# Machine-learning estimates for known or invented materials (not first-principles results)

ML-r²SCAN predicts that hexagonal ZnTcN2 (P63mc) (T/K = 300) has a κ_lat of 12.1 W/m·K. ML-r²SCAN gives tetragonal HgCd8Be7O16 (I-4) (T/K = 300) a κ_lat of 2.92 W/m·K. ML-r²SCAN gives monoclinic C8H18N2O9 (P2/c) (T/K = 300) a κ_lat of 1.45 W/m·K. ML-r²SCAN predicts that triclinic gallium phosphate (P-1) (T/K = 300) has a κ_lat of 4.3 W/m·K. ML-r²SCAN gives triclinic Be2V2O7 (P-1) (T/K = 300) a κ_lat of 8.4 W/m·K. ML-r²SCAN predicts that orthorhombic CaCu(SiO3)F2 (Pbcm) (T/K = 300) has a κ_lat of 3.11 W/m·K. ML-r²SCAN gives orthorhombic silver(I) oxide (Pnma) (T/K = 300) a κ_lat of 1.48 W/m·K. ML-r²SCAN gives hexagonal La3AgSnS7 (P63) (T/K = 300) a κ_lat of 1.68 W/m·K. ML-r²SCAN predicts that monoclinic Y2In4Ga3N9 (Cc) (T/K = 300) has a κ_lat of 18.3 W/m·K. ML-r²SCAN gives tetragonal AgCuCdSiSe4 (I-4) (T/K = 300) a κ_lat of 1.12 W/m·K. ML-r2SCAN+U gives triclinic MnTi4(PO4)6 (P-1) (T/K = 300) a κ_lat of 2.19 W/m·K. ML-r2SCAN+rVV10 gives cubic lanthanum platinum bismuthide (F-43m) (T/K = 300) a κ_lat of 2.36 W/m·K. ML-r²SCAN predicts that monoclinic CuAsS4 (P2/c) (T/K = 300) has a κ_lat of 2.47 W/m·K. ML-r2SCAN+rVV10 predicts that monoclinic Sn3Bi2Se2S4 (P21/m) (T/K = 300) has a κ_lat of 0.81 W/m·K. ML-r²SCAN gives trigonal ordered Ga0.6Al0.4N (P3m1) (T/K = 300) a κ_lat of 134 W/m·K. ML-r2SCAN+rVV10 gives Hg2ZnS3 (P212121) (at 300 K) a κ_lat of 0.57 W/m·K. ML-r2SCAN+U predicts that triclinic BiMnO(CrO4) (P-1) (T/K = 300) has a κ_lat of 4.9 W/m·K. ML-r2SCAN+U gives tetragonal LiMnFeF9 (P42nm) (T/K = 300) a κ_lat of 1.97 W/m·K. ML-r2SCAN+rVV10 gives monoclinic AcBiS3 (P21/m) (T/K = 300) a κ_lat of 1.79 W/m·K. ML-r2SCAN+rVV10 gives RbKCd2P2 (P-3m1) (at 300 K) a κ_lat of 2.41 W/m·K. ML-r²SCAN gives orthorhombic ZnTa2N4 (Cmcm) (T/K = 300) a κ_lat of 5.1 W/m·K. ML-r2SCAN+U predicts that monoclinic Ca2MgMoO6 (P21/c) (T/K = 300) has a κ_lat of 4.8 W/m·K. ML-r²SCAN predicts that Er2Zr2O7 (Fd-3m) (at 300 K) has a κ_lat of 1.61 W/m·K. ML-r²SCAN gives monoclinic Sr4Li4Ga3H3C9O12 (P21/c) (T/K = 300) a κ_lat of 1.68 W/m·K.